ordered Sr0.25Ca0.75O (space group No. 65) was studied in ML-DFT (r2SCAN), where its hole effective mass m_h* equals 1.44 m_0.
CoLaO6W (space group No. 149) was studied in ML-r²SCAN+U, where its hole effective mass m_h* equals 4.9 m_0.
Within ML-r²SCAN+rVV10, K3BiBr6 (space group P21/c) is found to have a hole effective mass m_h* of 6.7 m_0.
Within ML-r²SCAN+rVV10, ordered Mg0.5Zn0.5Te (space group No. 115) is found to have a hole effective mass m_h* of 0.72 m_0.
Within ML-r²SCAN+rVV10, ordered ZnTe0.5Se0.5 (space group No. 160) is found to have a hole effective mass m_h* of 0.48 m_0.
InLaMgTe3 (space group No. 129) was studied in ML-r²SCAN+rVV10, where its hole effective mass m_h* equals 0.43 m_0.
Within ML-DFT (r2SCAN), Li6TeO6 (space group R-3) is found to have a hole effective mass m_h* of 4.3 m_0.
Within ML-r²SCAN, without spin-orbit coupling, averaged at 300 K, over all directions, rubidium niobate (space group No. 38) is found to have a mean hole effective mass m_h* of 2.12 m_0.
yttrium titanium tantalum oxide (space group No. 163) was studied in ML-DFT (r2SCAN), where its hole effective mass m_h* equals 2.81 m_0.
Within ML-DFT (r2SCAN), BaNb4O11 (space group P6322) is found to have a hole effective mass m_h* of 3.18 m_0.
BaSb2Te4 (space group No. 2) was studied in ML-DFT (r2SCAN), where its hole effective mass m_h* equals 0.81 m_0.
Within ML-r²SCAN+U, ErO3Pb (space group No. 74) is found to have a hole effective mass m_h* of 2.05 m_0.
O4Rh2Sr (space group No. 59) was studied in ML-DFT (r2SCAN), where its hole effective mass m_h* equals 4.9 m_0.
Br2Mn2S (space group No. 160) was studied in ML-r²SCAN+rVV10, where its hole effective mass m_h* equals 1.65 m_0.
Ba4Fe2O12W (space group No. 160) was studied in ML-DFT (r2SCAN), where its hole effective mass m_h* equals 3.8 m_0.
SrReCrO5 (space group P21/c) was studied in ML-r²SCAN+U, where its hole effective mass m_h* equals 2.88 m_0.